AlSiS (R-3m); ML-vdW-DF3-opt2; magnetization M 0.000 μB/atom